Estimates, from a fitted model

# ML-estimated energy gap [electronvolts]; ML-estimated dielectric constant; ML-estimated volume per atom [Å³]
Ti2FeMg0.99Ni0.01O6, 1.7 20.7 10.40
tetragonal Sr4P2Te (I-42d, tetragonal), 1.6 17.8 30.6
SiSb0.6Bi0.4Te3, 0.40 35.5 32.0
Cl3KMg (R-3), 7.9 6.9 24.5
K3Ag2I2Br3, 3.2 7.6 33.9
Rb4Zr4GeS12, 2.0 22.9 26.5
KErAg2Te3, 1.3 14.0 29.9
NaInS0.9Se1.1, 2.6 14.7 22.8